Output of a DFT surrogate (not calculations):

- Ca2ZnO3 (C2/c), O vacancy: ML-DD-RSH-CAM (remark: further charges may be stable) ε(0/+) − Ev 3.79 eV